Approximate values from a learned model for materials that may not exist

When the tetragonal strontium peroxide (001)/tetragonal molybdenum monoboride (001) interface is calculated with ML-r2SCAN+rVV10, the shortest distance across is 1.66 Å.
We ran ML-DFT (r2SCAN) on BaPd2Ge2 (space group Fddd) and found that its interband ε2 (1.5 eV) is 16.7.
We ran ML-DFT (r2SCAN) on Co3O2Si (space group Cmmm) and found that its least unscreened plasma energy over polarisations is 1.04 eV.
We ran ML-DFT (r2SCAN) on BaCu4ZrO(PO4)4 (space group P4212) (at 300 K) and found that its median speed (heat carriers) is 2.48 km/s.
When Na3Ca2SrBiSb2 (space group Amm2) is calculated with ML-r2SCAN+rVV10, the predicted band gap with spin-orbit coupling is 0.94 eV.
We ran ML-DFT (r2SCAN) on Y24Zr8Ga8FeRu3 (space group C2/m) and found that its resistivity times mean free path along worst axis is 56 ×10⁻¹⁶ Ω m².
When LaPtNbIr2 (space group I-4m2) is calculated with ML-DFT (r2SCAN), the least unscreened plasma energy over polarisations is 3.29 eV.
We ran ML-DFT (r2SCAN) on CaAl2GeO6 (space group Cc) and found that its hole density of states mass is 6.8 m_e.
When Ge3As2S6 (space group R-3m) is calculated with ML-r2SCAN+rVV10, the elastic constant (C13) is 21 GPa.
When Ag2MoAu (space group Amm2) is calculated with ML-DFT (r2SCAN), the elastic constant (C13) is 104 GPa.
When O2Pt3Cl8 (space group C2/m) is calculated with ML-r2SCAN+rVV10 shifted to the HSE06 gap, the onset of direct absorption at 10 per μm is 2.80 eV.
When BiNH3F3 (space group Pbca) is calculated with ML-r2SCAN+rVV10 shifted to the HSE06 gap, the refractive index at long wavelengths is 1.71.
When Ce(111) on NiSi2(111) (fluorite structure) is calculated with ML-r2SCAN+rVV10 (remark: this method failed a lab check), the work of adhesion (at most twice the metal's surface energy) is 2.80 J/m².
When Sc4Rh2PdCu (space group R-3m) is calculated with ML-DFT (r2SCAN), the absorption of a small sphere in water (400 to 700 nm) is 25.3 μm²/μm³.
We ran ML-DFT (r2SCAN) on Ba2NaIn6Bi3 (space group P21/m) and found that its Young's modulus is 29.8 GPa.
We ran ML-DFT (r2SCAN) on Na4Tm4SiGe3S16 (space group P-1) and found that its elastic constant (C66) is 16.4 GPa.